# Output of a DFT surrogate for possibly hypothetical materials

Task: estimate the ML-r2SCAN on a learned potential's paths result for calcium interstitial migration in tetragonal TiCa in #123 (path: the easiest).
Answer: migration barrier 0.07 eV

Q: What does ML-HSE06 on a learned potential's paths give for Se migration by the interstitial mechanism in MgBaSe2 in P-4m2 (path: the easiest)?
A: The migration barrier is 0.40 eV.

Q: What does ML-HSE06 on a learned potential's paths give for oxygen vacancy migration in orthorhombic SnGe2O6 in #72 (ion charge: -2, path: the easiest)?
A: The migration barrier is 0.83 eV.

Task: estimate the ML-r2SCAN on a learned potential's paths result for Mg migration by the vacancy mechanism in MgGeP2 in I-42d (charge: 2, path: the easiest).
Answer: migration barrier 0.64 eV

Q: What does ML-r2SCAN+rVV10 on a learned potential's paths give for sulfur interstitial migration in tetragonal CdMnS2 in #115 (path: the easiest)?
A: The migration barrier is 0.57 eV.

Task: estimate the ML-r2SCAN on a learned potential's paths result for palladium vacancy migration in tetragonal Mg5Pd4Sn in #123 (path: the easiest).
Answer: migration barrier 1.01 eV

Task: estimate the ML-HSE06 on a learned potential's paths result for oxygen vacancy migration in rhombohedral Sr2Hf7O16 in #148 (ion charge: -2, path: the easiest).
Answer: migration barrier 0.86 eV

Q: What does ML-r2SCAN on a learned potential's paths give for zinc vacancy migration in monoclinic Mg4Al5Zn15 in #12 (path: the easiest)?
A: The migration barrier is 0.44 eV.

Q: What does ML-r2SCAN+U on a learned potential's paths give for oxygen vacancy migration in monoclinic Sr2YPdO6 in #14 (ion charge: -2, path: the easiest)?
A: The migration barrier is 0.98 eV.

Task: estimate the ML-HSE06 on a learned potential's paths result for oxygen vacancy migration in orthorhombic Bi2WO6 in #41 (ion charge: -2, path: the easiest).
Answer: migration barrier 0.44 eV

Q: What does ML-HSE06 on a learned potential's paths give for aluminum vacancy migration in tetragonal InAlSb2 in #122 (ion charge: 3, path: the easiest)?
A: The migration barrier is 1.79 eV.

Task: estimate the ML-HSE06 on a learned potential's paths result for calcium interstitial migration in hexagonal CaZrIn6WO15 in #186 (ion charge: 2, path: the easiest).
Answer: migration barrier 1.00 eV

Task: estimate the ML-r2SCAN on a learned potential's paths result for lanthanum vacancy migration in tetragonal LaVO4 in #141 (ion charge: 3, path: the easiest).
Answer: migration barrier 1.99 eV

Task: estimate the ML-HSE06 on a learned potential's paths result for aluminum vacancy migration in orthorhombic Al3GaSb4 in #71 (ion charge: 3, path: the easiest).
Answer: migration barrier 1.37 eV

Q: What does ML-HSE06 on a learned potential's paths give for oxygen vacancy migration in triclinic C17H15NO in #2 (ion charge: -2, path: the easiest)?
A: The migration barrier is 1.31 eV.

Task: estimate the ML-HSE06 on a learned potential's paths result for La migration by the interstitial mechanism in La2OS2 in P4/nmm (charge: 3, path: the easiest).
Answer: migration barrier 1.46 eV